Estimated by a model fitted to DFT

At the estimated r2SCAN level, Cu migration by the interstitial mechanism in SiC (P63mc) (4H, charge 0) shows a migration barrier of 1.31 eV.

At the ML-estimated HSE06 level, the Mn_Zr-Ti_Si complex in ZrSiO4 (I41/amd) (remark: shallow levels aren't counted) shows a -1/-2 level, VBM-referenced of 3.64 eV.

According to ML-HSE06, substitutional Ti on the Hf site immediately neighbouring the H interstitial in m-HfO2 has a charge-conserving binding energy for Ti_Hf(0) + H_i(+1) → Ti_Hf–H_i(+1) of 0.2 eV.

At the estimated HSE06 level, a nearest-neighbor pair of an Y atom occupying a Zr site and an As atom occupying an O site in monoclinic ZrO2 (P21/c) (remark: shallow levels aren't counted) shows a CBM-referenced depth of ε(+1/0) of 2.72 eV.

According to ML-estimated HSE06, F on N's site next to Ga on O's site in sinoite (Si2N2O) (remark: shallow levels aren't counted) has a -1/-2 charge-state transition energy above the VBM of 5.12 eV.

According to surrogate HSE06, H interstitial with charge +1 in rhombohedral LaAlO3 has a rate-limiting migration barrier of 0.54 eV.

At the estimated HSE06 level, the F_O-Sn_Mg complex in rock-salt MgO shows a stabilization energy of the pair in F_O(+1) + Sn_Mg(0) → F_O–Sn_Mg(+1) of 0.59 eV.

At the ML-HSE06 level, Nb_Ga with a neighbouring V_Ga [+2] in GaSb (F-43m) (zinc-blende) shows a migration barrier of 1.96 eV.